{"formula": "Fdd2 Ag2O3(110) on P31c Ge3N4(10-10)", "xc": "ML-r2SCAN+rVV10", "remark": "this method failed a lab check", "ideal work of separation [J m⁻²]": 2.7}
{"formula": "Al on amorphous ZrO2 with 4.5 O/nm² between them", "xc": "ML-r2SCAN meta-GGA", "remark": "a learned potential made the glass", "unrelaxed work of adhesion [J m⁻²]": 3.3}